Crystal  Symmetry  System  Functional  Remark  Result
CaCo2SbN  Cmcm  -  ML-r²SCAN  -  G-modulus 52 GPa
MoSc₅F₆  C2/m, monoclinic  -  ML-r²SCAN  -  G-modulus 30 GPa
cubic CoCr₂O₄(111) with an orthorhombic BaBr₂(001) overlayer, coincidence cell 2  -  -  ML-r2SCAN+rVV10  this method failed a lab check  ideal work of separation (W_sep) 0.9 J m⁻²
MgB₂C₂  Cmce, orthorhombic  substitutional Ni impurity at the Mg site  ML-r2SCAN with HSE06 band edges  further charges may be stable  (0/-) CTL above the VBM 1.2 eV